Values estimated by a neural network for real and hypothetical materials

Nb3Co on amorphous HfO2 | ML-r2SCAN meta-GGA (remark: a learned potential made the glass; this method failed a lab check) | effective work function 3.8 eV
crystalline W₃MoN₄ on a-HfO₂, with 4.5 interfacial O atoms per nm² | ML-r2SCAN meta-GGA (remark: a learned potential made the glass; this method failed a lab check) | effective work function 4.9 eV